Neural-network predictions for possibly hypothetical materials (not simulated directly):

compound, symmetry, case, functional, ionization potential [eV]
Ca3Nb4O12Cl2, C2/c, (71-1) surface, ML-DFT-r2SCAN, 7.36
orthorhombic Ga₂MgGeP₄, Pmn2₁, (110)-oriented surface, ML-DFT-r2SCAN, 5.48
triclinic TlCoBPb₂Se₅, P-1, (100)-oriented surface, ML-DFT-r2SCAN, 4.83
Sr2Zr2Ge3O12, P213, (110) surface, ML-DFT-r2SCAN, 6.15